Values estimated by a neural network (not calculations)

[ML-r2SCAN+U and HSE06] Cd2CuFeSi4O12 (C2): electronic dielectric constant = 3.28
[ML-HSE06] tetragonal Ca2F2Fe2OSe2 (I4/mmm, No. 139): electronic dielectric constant = 4.75
[ML-HSE06] tetragonal strontium bismuth iron oxide Sr2BiFeO6 (I4/m, No. 87): electronic dielectric constant = 5.01
[ML-r2SCAN] BMg2CrO6 (R3): electronic dielectric constant = 6.32
[ML-HSE06] monoclinic gadolinium calcium iridium oxide Gd2CaIrO6 (P21, No. 4): electronic dielectric constant = 4.80
[ML-r2SCAN] cubic cesium magnesium germanide Cs2MgGe4 (F-43m, No. 216): electronic dielectric constant = 9.8
[ML-r2SCAN] cubic gallium aluminum nitride GaAl3N4 (P-43m, No. 215): electronic dielectric constant = 4.48
[ML-r2SCAN] orthorhombic AlGeO5Y (Pbam, No. 55): electronic dielectric constant = 3.62
[ML-HSE06] monoclinic CrO6SbY (C2, No. 5): electronic dielectric constant = 4.41
[ML-r2SCAN] Li2SrGeSe4 (I-42m): r2SCAN-calculated ε_inf = 5.40
[ML-HSE06] Li7O2Br3 (I4/mmm): electronic dielectric constant = 3.20
[ML-r2SCANh] triclinic BaCdGa2GeO9Pb (P-1, No. 2): electronic dielectric constant = 3.59
[ML-r2SCANh] Ba3BeAs2O9 (P-3m1): electronic dielectric constant = 4.23
[ML-HSE06] BaSrMgSbAs (Cmc21): electronic dielectric constant = 8.1
[ML-r2SCAN] AgCdInS3 (Cc): r2SCAN-calculated ε_inf = 6.26
[ML-HSE06] monoclinic manganese zinc tin fluoride MnZnSn2F12 (C2/m, No. 12): electronic dielectric constant = 2.15
[ML-HSE06] monoclinic cesium diuranate (Cs2U2O7) (C2/m, No. 12): electronic dielectric constant = 3.43
[ML-r2SCANh] rhombohedral Li6NpO20PbW4 (R3, No. 146): electronic dielectric constant = 4.40
[ML-HSE06] triclinic potassium molybdenum phosphide KMoP3 (P1, No. 1): electronic dielectric constant = 9.5
[ML-r2SCAN] tetragonal copper gallium aluminum selenide Cu2GaAlSe4 (I-42m, No. 121): electronic dielectric constant = 8.3
[ML-r2SCAN+U and HSE06] orthorhombic F2GeO4Rh2 (Pnma, No. 62): electronic dielectric constant = 4.45
[ML-r2SCAN] rhombohedral GdS3Si (R-3, No. 148): r2SCAN-calculated ε_inf = 5.82
[ML-r2SCAN] orthorhombic magnesium orthosilicate (Mg2SiO4) (Cmc21, No. 36): electronic dielectric constant = 3.07
[ML-HSE06] CaLa2O4 (Fd-3m): electronic dielectric constant = 3.45